# Properties predicted by machine learning for real and hypothetical materials (not first-principles results)

ML-r²SCAN+rVV10 gives the GeSe monolayer/Au(111) interface a unrelaxed work of separation of 0.89 J/m².
ML-r²SCAN+rVV10 predicts that the MoTe<sub>2</sub> monolayer/ZrSiS interface has a unrelaxed work of separation of 0.32 J/m².
ML-r²SCAN+rVV10 predicts that the GaSe monolayer/Cu<sub>3</sub>Au(111) interface has a unrelaxed work of separation of 0.56 J/m².
ML-r²SCAN+rVV10 predicts that the SnSe monolayer/CuZn(110) interface has a unrelaxed work of separation of 0.96 J/m².
ML-r²SCAN+rVV10 predicts that the SnS monolayer/Hf(10-10) interface has a unrelaxed work of separation of 4.67 J/m².
ML-r²SCAN+rVV10 predicts that the SnSe monolayer/ZrSiSe interface has a unrelaxed work of separation of 0.38 J/m².
ML-r²SCAN+rVV10 predicts that the MoSe<sub>2</sub> monolayer/NiAl(110) interface has a unrelaxed work of separation of 0.74 J/m².
ML-r²SCAN+rVV10 predicts that the MoSSe monolayer (Se side down)/Ir(111) interface has a unrelaxed work of separation of 1.17 J/m².
ML-r²SCAN+rVV10 gives the α-In<sub>2</sub>Se<sub>3</sub> monolayer (octahedral In down)/NiSi<sub>2</sub>(110) interface a unrelaxed work of separation of 0.71 J/m².
ML-r²SCAN+rVV10 gives the GeS monolayer/Rh(111) interface a unrelaxed work of separation of 2.50 J/m².
ML-r²SCAN+rVV10 predicts that the GaSe monolayer/Nb(100) interface has a unrelaxed work of separation of 5.10 J/m².
ML-r²SCAN+rVV10 gives the GaTe monolayer/Y(10-10) interface a unrelaxed work of separation of 4.48 J/m².
ML-r²SCAN+rVV10 gives the PbI<sub>2</sub> monolayer/ZrTe<sub>2</sub> interface a unrelaxed work of separation of 0.20 J/m².
ML-r²SCAN+rVV10 predicts that monolayer PtSe2 on HfSiS has a unrelaxed work of separation of 0.30 J/m².
ML-r²SCAN+rVV10 predicts that monolayer phosphorene on NbC(100) has a unrelaxed work of separation of 0.92 J/m².
ML-r²SCAN+rVV10 gives the phosphorene monolayer/Ni(100) interface a unrelaxed work of separation of 4.22 J/m².
ML-r²SCAN+rVV10 gives the ZrSe<sub>2</sub> monolayer/Tl(0001) interface a unrelaxed work of separation of 0.62 J/m².
ML-r²SCAN+rVV10 gives the PdSe<sub>2</sub> monolayer/Ta<sub>2</sub>Se interface a unrelaxed work of separation of 0.37 J/m².
ML-r²SCAN+rVV10 gives the α-In<sub>2</sub>Se<sub>3</sub> monolayer (tetrahedral In down)/Td-WTe<sub>2</sub> interface a unrelaxed work of separation of 0.24 J/m².
ML-r²SCAN+rVV10 gives the SnO monolayer/Os(10-10) interface a unrelaxed work of separation of 2.38 J/m².
ML-r²SCAN+rVV10 gives the PbI<sub>2</sub> monolayer/Ag(111) interface a unrelaxed work of separation of 0.40 J/m².
ML-r²SCAN+rVV10 predicts that monolayer PdSe2 on Au(100) has a unrelaxed work of separation of 0.96 J/m².
ML-r²SCAN+rVV10 gives the WS<sub>2</sub> monolayer/Ti<sub>2</sub>CCl<sub>2</sub> interface a unrelaxed work of separation of 0.30 J/m².
ML-r²SCAN+rVV10 predicts that the GaTe monolayer/TiTe<sub>2</sub> interface has a unrelaxed work of separation of 0.24 J/m².